Surrogate-model predictions for materials that may not exist (not calculations)

According to ML-DFT-HSE06, orthorhombic MnBe6C2N2 (C222) has a high-frequency dielectric constant of 6.2.
According to ML-DFT-r2SCAN, a neutral missing sodium atom in monoclinic NaLi2BO3 (P2_1/c) (Na-rich regime) has an energy of formation of 4.4 eV.
At the ML-DFT-r2SCAN level, cubic Ti2WV (Fm-3m) shows a formation energy from the elements of 0.0 eV per atom.
At the ML-r²SCAN with HSE06 band edges level, a BeAu contact on CdZnTe2(001) (remark: this method failed a lab check) shows an n-type Schottky barrier height of 0.7 eV.